Machine-learning estimates, not calculations

## polar orthorhombic HfO2 (No. 29), Y(Hf)–Fe(i)
ML-predicted DFT-HSE06 results
remark: shallow levels aren't counted
transition level below conduction band (+1/0): 3.25 eV